Machine-learning estimates, not calculations

{"formula": "Cu₂GeTe₃(121) on Al(111)", "xc": "surrogate r2SCAN+rVV10", "work of separation [J m⁻²]": 1.02}
{"formula": "R-3m KSmS2(10-14) on P-4m2 AlInP2(112) [zincblende (110)]", "xc": "surrogate r2SCAN+rVV10", "work of separation [J m⁻²]": 0.64}
{"formula": "CoSn(10-10) on K₂PdCl₄(001)", "xc": "surrogate r2SCAN+rVV10", "remark": "this method failed a lab check: work of separation", "work of separation [J m⁻²]": 0.32}
{"formula": "Ba₃SnO(110) on Cu₂CdSnS₄(001)", "xc": "surrogate r2SCAN+rVV10", "remark": "this method failed a lab check: work of separation", "work of separation [J m⁻²]": 1.11}